None of the values below was calculated or measured; each is a machine-learned estimate of what the named method would yield. Some random noise has been added.

For the segregation energy for the As-on-Si substitution located at the Si(111)/Rh2Si (Co2Si type) boundary (remark: an idealized interface), the surrogate DFT-r2SCAN value is about -0.8 eV.
According to surrogate DFT-r2SCAN, the dopant segregation energy (best interface site relative to the semiconductor interior, negative if the interface is preferred) for interstitial B at the plane of contact between LaGa2 and Ge(100) (remark: an idealized interface) equals -2.8 eV.
The surrogate DFT-r2SCAN functional places the solute segregation energy (energy with the dopant at its preferred interface site less that with it in the semiconductor) for the Bi-on-Si substitution at the buried interface of CuAl-covered Si(110) (remark: an idealized interface) at -1.52 eV.
In the surrogate DFT-r2SCAN description of one Ta atom in an interstitial position at the boundary between Si(111) and a film of NbPt2 (relaxed from COD 1523673) (remark: an idealized interface), the segregation energy (final minus initial energy as the dopant leaves the semiconductor interior for the best interface site) is -2.9 eV.
The surrogate DFT-r2SCAN functional places the interface segregation energy for a single Pd interstitial located at the SiGe3(001)/a-Y0.9Hf0.1O1.55 boundary (remark: an idealized interface; a learned potential made the glass) at -0.6 eV.
We consider Be at a site normally held by Ge at the interface that Ge(100) forms with a-La2O3 (remark: an idealized interface; a learned potential made the glass), for which the surrogate DFT-r2SCAN dopant segregation energy (best interface site relative to the semiconductor interior, negative if the interface is preferred) is about -2.2 eV.
When a substitutional Bi atom at the Si(100) face beneath a layer of TiRu (relaxed from COD 1537946) (remark: an idealized interface) is treated with surrogate DFT-r2SCAN, the solute segregation energy (energy with the dopant at its preferred interface site less that with it in the semiconductor) is -1.2 eV.
The surrogate DFT-r2SCAN bulk-to-interface transfer energy (dopant energy at the best interface site minus that in the semiconductor) for Be on the Si sublattice at the interface that Si(100) forms with Sb (remark: an idealized interface) is about -1.1 eV.
What does surrogate DFT-r2SCAN give for the minimum segregation energy (interface minus semiconductor interior, at the most favourable site) of interstitial Pt placed at the GdSi2 (ThSi2 type)-on-Si(110) interface (remark: an idealized interface)? about -3.61 eV.
